HfLi2SeO6 exhibits an ML-estimated α_L of 9.7 ppm/°C.